Values estimated by a neural network for materials that may not exist (not calculations).

TiZr3N2S2 (space group Cm) was studied in ML-r²SCAN, where its V/N equals 14.5 Å^3/atom.